Crystal	Space group	Case	Method	E$_{surf}$ [J/m²]
Cu$_3$Te$_2$	P4mm, #99	(112) face	ML-r2SCAN meta-GGA	0.30
Gd3BiPNO8	P212121	(010) surface	ML-r2SCAN meta-GGA	0.87
YRhPt2Ge2	P-3m1	(01-12) surface	ML-r2SCAN meta-GGA	1.24
Ca$_{15}$Yb$_3$AgBAs$_9$	Pccm, #49	(010) face	ML-r2SCAN meta-GGA	0.69
Mg3TiSe5	P-4m2	(110) surface	ML-r2SCAN+rVV10	0.46
zinc gallium oxide (ZnGa$_2$O$_4$)	P2$_1$, #4	(10-1) face	ML-r2SCAN meta-GGA	1.24
cadmium tin diarsenide (CdSnAs$_2$)	I-42d, #122	(103) face	ML-r2SCAN+rVV10	0.75
Mg$_5$Ag$_4$Al$_4$	I4/m, #87	(231) face	ML-r2SCAN meta-GGA	0.88
In$_2$Te$_2$O	Cc, #9	(13-3) face	ML-r2SCAN+rVV10	0.44
PbPdTeO$_6$	P-31c, #163	(2-1-12) face	ML-r2SCAN+rVV10	1.08
MgHo$_5$Se$_8$	R-3m, #166	(10-11) face	ML-r2SCAN meta-GGA	0.56
ThCu$_5$Ge	Pnma, #62	(012) face	ML-r2SCAN+rVV10	1.83
Hf$_4$TaInPt$_{18}$	Cm, #8	(010) face	ML-r2SCAN meta-GGA	2.12
MgPdZn	F-43m, #216	(211) face	ML-r2SCAN meta-GGA	1.11
CaNiSnN2	Pm	(101) surface	ML-r2SCAN meta-GGA	0.87
ErNi2Si2	I4/mmm	(001) surface	ML-r2SCAN meta-GGA	1.99